Surrogate-model predictions

ML-r2SCAN+rVV10 predicts that Pnma IrGe(001) on P-1 HfZrO4(001) [baddeleyite (001)] (remark: this method failed a lab check: work of separation) has an interface separation energy of 1.23 J m⁻².
ML-r2SCAN+rVV10 predicts that the cubic PdGa (100)/cubic HfW₂ (100) interface has an interface separation energy of 3.69 J m⁻².
ML-r2SCAN+rVV10 predicts that the cubic Al (111)/hexagonal Zr₅Ge₃ (0001) interface has an interface separation energy of 3.01 J m⁻².
ML-r2SCAN+rVV10 predicts that I4/mcm Nb5Ge3(101) on Pnna BiTaO4(010) (remark: this method failed a lab check: work of separation) has an interface separation energy of 2.19 J m⁻².
ML-r2SCAN+rVV10 predicts that Fm-3m ZrC(100) on P63/mmc MnSb(10-10) has an interface separation energy of 1.59 J m⁻².
ML-r2SCAN+rVV10 gives P42/mnm GeO2(100) on F-43m AlSb(100) an interface separation energy of 1.19 J m⁻².
ML-r2SCAN+rVV10 predicts that Im-3m V(100) on P-3m1 Mg3Nb6O11(10-10) (remark: this method failed a lab check: work of separation) has an interface separation energy of 2.76 J m⁻².
ML-r2SCAN+rVV10 predicts that the cubic RhSi (110)/tetragonal MoO₂ (100) interface has an interface separation energy of 1.23 J m⁻².
ML-r2SCAN+rVV10 gives the hexagonal WC (101̄0)/TaN (101̄1) (P6̄m2) interface an interface separation energy of 5.13 J m⁻².
ML-r2SCAN+rVV10 gives I4/mcm Co2B(101) on F-43m AlP(110) (remark: this method failed a lab check: work of separation) an interface separation energy of 2.4 J m⁻².
ML-r2SCAN+rVV10 gives R-3m Pt3Te4(0001) on Cmcm YSi(001) an interface separation energy of 1.08 J m⁻².
ML-r2SCAN+rVV10 predicts that the cubic RbAu (110)/cubic BN (110) interface has an interface separation energy of 0.47 J m⁻².
ML-r2SCAN+rVV10 predicts that the cubic TaN (100)/tetragonal CdSnAs₂ (100) interface (remark: this method failed a lab check: work of separation) has an interface separation energy of 0.91 J m⁻².
ML-r2SCAN+rVV10 predicts that the trigonal MgI₂ (0001)/rhombohedral KErS₂ (0001) interface has an interface separation energy of 0.19 J m⁻².
ML-r2SCAN+rVV10 gives the rhombohedral Ni₃C (011̄2)/monoclinic Pt₅Se₄ (001) interface an interface separation energy of 2.64 J m⁻².
ML-r2SCAN+rVV10 gives B-terminated aluminium diboride-type MgB₂ (0001) covered by W (110) (remark: this method has passed no lab check, and failed one on pairs that react) a work of interfacial separation per unit area of 6.46 J m⁻².